Estimates for ideal, clean interfaces

MoB(001)/Cd(0001) interface
functional: estimated r2SCAN+rVV10
ideal work of separation (W_sep): 1.7 J/m2